Estimates, from a fitted model

Columns: ML-estimated Debye characteristic temperature [K]; ML-estimated melting temperature [kelvins]; ML-estimated volume per atom V₀ [Å³]; ML-estimated bulk modulus [gigapascals]; ML-estimated enthalpy of formation ΔH_f [eV/atom]
YAsP (F4̄3m, no. 216) 348 1570 21.1 79 -1.12
V0.99Sr0.01As 430 1819 15.40 128 -0.55
RbErTe₂ 175 1579 36.2 30.3 -1.56
Ni₅PB₂ 437 1448 9.59 213 -0.40
Tb₃Co₃SiSnF₂₄ 331 1019 13.53 50 -3.25
EuCo2C2 362 1548 12.60 112 -0.24
GdSrNiO₄ 408 1806 12.68 135 -2.70
Ge₄Si₆Ir₇ 288 1592 14.91 189 -0.52
Na₁.₆Al₀.₉₈Si₀.₄Ga₀.₀₁₄ 345 867 24.1 32.8 -0.14
BaAs2Ir2 239 1801 21.0 83 -0.70
SrZn₃Pd 226 987 19.91 63 -0.43
LaMnGe₃ 269 1317 19.58 79 -0.55
SrSi2Ru2 338 1839 18.12 87 -0.70
MnSbS 269 1155 20.7 44.7 -0.56
LuNi₂B₂Ga 416 1628 11.86 170 -0.56
Sm4MgPt 188 1225 28.3 54 -0.54
TmPd₂P 242 1646 16.70 134 -1.12
Ca₀.₁₂Sr₀.₈₈Pd₃P 228 1458 17.77 107 -0.84
Ca₂Cu₂Ni(SeO)₂ 254 1462 15.41 69 -1.53
SnWCo₃ 304 1482 13.24 211 -0.04
DyCdCu 230 1171 20.9 74 -0.32
Nb0.34Zr0.66 184 1859 21.3 107 -0.06
AlIn₂S 201 799 23.5 50 -0.41
SiHf3 270 2324 19.61 135 -0.60